Zn3CdSe4 (P-43m), Cd and Zn on each other's sites, charge: 0; ML-DFT-r2SCAN; formation energy of a close antisite pair: -0.08 eV
CaMgSi (calcium magnesium silicide) (F-43m), Ca and Mg on each other's sites, charge: 0; ML-DFT-r2SCAN; formation energy of a close antisite pair: 0.84 eV
Ni6CaSi4 (P-6m2), Si and Ni on each other's sites, charge: 0; ML-DFT-r2SCAN; formation energy of a close antisite pair: 1.81 eV
RuYSi2 (Pnma), Y and Ru on each other's sites, charge: 0; ML-DFT-r2SCAN; formation energy of a close antisite pair: 4.02 eV
CuLaSb (P-62m), Cu and Sb on each other's sites, charge: 0; ML-DFT-r2SCAN; formation energy of a close antisite pair: 2.12 eV
Ga8Al4P3N9 (P-1), N and Al on each other's sites, charge: 0; ML-r²SCAN+rVV10; formation energy of a close antisite pair: 10.23 eV
Sr3Pt8Sn (R3m), Sn and Pt on each other's sites, charge: 0; ML-DFT-r2SCAN; formation energy of a close antisite pair: 1.22 eV
Ni3Si (trinickel silicide) (P6_3/mmc), Si and Ni on each other's sites, charge: 0; ML-DFT-r2SCAN; formation energy of a close antisite pair: 1.63 eV
Cu2MgSnS4 (copper magnesium tin sulfide) (F-43m), Cu and Mg on each other's sites, charge: 0; ML-DFT-r2SCAN; formation energy of a close antisite pair: 0.17 eV
Dy9Mg14Sc6B10Ir21 (Cm), Dy and B on each other's sites, charge: 0; ML-DFT-r2SCAN; formation energy of a close antisite pair: 2.98 eV
Al2Zn9Cr10Si12Rh6 (P2_1/m), Rh and Zn on each other's sites, charge: 0; ML-DFT-r2SCAN; formation energy of a close antisite pair: 0.56 eV
LiNbO3 (R3c), Li and Nb on each other's sites, charge: 0; ML-DFT-r2SCAN; formation energy of a close antisite pair: 1.82 eV
Hf6C4As (Cmcm), As and Hf on each other's sites, charge: 0; ML-DFT-r2SCAN; formation energy of a close antisite pair: 7.41 eV
CoNdSi3 (I4mm), Si and Co on each other's sites, charge: 0; ML-DFT-r2SCAN; formation energy of a close antisite pair: 2.10 eV
SnSi3Te4 (R3m), Si and Sn on each other's sites, charge: 0; ML-r²SCAN+rVV10; formation energy of a close antisite pair: -0.06 eV
HfBa2O4 (Pbam), Hf and O on each other's sites, charge: 0; ML-DFT-r2SCAN; formation energy of a close antisite pair: 8.58 eV
Sn8Cd3Be4MoP16 (I-4), Mo and Cd on each other's sites, charge: 0; ML-DFT-r2SCAN; formation energy of a close antisite pair: 2.53 eV
Mn2CeB2 (I4/mmm), B and Mn on each other's sites, charge: 0; ML-DFT-r2SCAN; formation energy of a close antisite pair: 2.90 eV
SrLaPt2 (P4/mmm), Sr and La on each other's sites, charge: 0; ML-DFT-r2SCAN; formation energy of a close antisite pair: -0.01 eV
In2ZnGeAs4 (I-42m), In and Ge on each other's sites, charge: 0; ML-r²SCAN+rVV10; formation energy of a close antisite pair: 0.16 eV
Ni3Co (Pm-3m), Co and Ni on each other's sites, charge: 0; ML-DFT-r2SCAN; formation energy of a close antisite pair: 0.13 eV
T2-Nb5SiB2, B and Si on each other's sites, charge: 0; ML-DFT-r2SCAN; formation energy of a close antisite pair: 2.11 eV
NbCu3F4 (P-43m), Cu and Nb on each other's sites, charge: 0; ML-DFT-r2SCAN; formation energy of a close antisite pair: 2.21 eV
wurtzite-derived Mg2PN3, N and P on each other's sites, charge: 0; ML-DFT-r2SCAN; formation energy of a close antisite pair: 9.60 eV
Cu20TlLi3Cs8Se24 (Pnma), Li and Se on each other's sites, charge: 0; ML-r²SCAN+rVV10; formation energy of a close antisite pair: 1.41 eV
CdMgCs2As2 (P-4m2), Cs and Mg on each other's sites, charge: 0; ML-r²SCAN+rVV10; formation energy of a close antisite pair: 2.57 eV
SnRuZr (F-43m), Sn and Zr on each other's sites, charge: 0; ML-DFT-r2SCAN; formation energy of a close antisite pair: 1.06 eV
VTaLi2O6 (R3), V and Ta on each other's sites, charge: 0; ML-DFT-r2SCAN; formation energy of a close antisite pair: 0.37 eV
Zn2BiAg3O6 (C2/m), Ag and Zn on each other's sites, charge: 0; ML-DFT-r2SCAN; formation energy of a close antisite pair: 1.98 eV
Cu6Au5Ga (Cmmm), Au and Cu on each other's sites, charge: 0; ML-DFT-r2SCAN; formation energy of a close antisite pair: 0.04 eV
Mo5Ni (I4/mcm), Mo and Ni on each other's sites, charge: 0; ML-DFT-r2SCAN; formation energy of a close antisite pair: 1.08 eV
NbSi2 (niobium disilicide) (C2/m), Si and Nb on each other's sites, charge: 0; ML-DFT-r2SCAN; formation energy of a close antisite pair: 4.29 eV